Machine-learning estimates, not calculations

| Formula | Space group | Case | Theory | Result |
|---|---|---|---|---|
| cubic BN | - | As_B–Ca_B | ML-predicted HSE | pair binding energy for As_B (q = +2) + Ca_B (q = -1) → (As_B–Ca_B) (q = +1) (energy released on pairing) 1.55 eV |
| hafnium zirconium oxide HfZrO4 | Pc, #7 | Mg_Hf–Cr_i, ordered alloy | estimated HSE | pair binding energy for Mg_Hf (q = 0) + Cr_i (q = +4) → (Mg_Hf–Cr_i) (q = +4) (energy released on pairing) 2.42 eV |